Neural-network predictions for possibly hypothetical materials (not first-principles results).

With ML-r²SCAN with hybrid band edges, after melting in r²SCAN, we obtain for a-Zn2La2O5 in contact with Si (remark: this method failed a lab check) an electron barrier of 0.9 eV.
With ML-r²SCAN with hybrid band edges, we obtain for a-TiO2 in contact with 3C-SiC (remark: a learned potential made the glass; this method failed a lab check) an electron barrier of 0.7 eV.